Values estimated by a neural network for known or invented materials:

ML-r²SCAN+rVV10 predicts that Im-3m Na(110) on P42/mnm MgF2(100) has a shortest nearest-neighbour distance across the interface of 2.29 Å. ML-r²SCAN predicts that monoclinic CoScSiTi2 (Cm) has a magnitude of the spin polarization at the Fermi level of 0.8 %.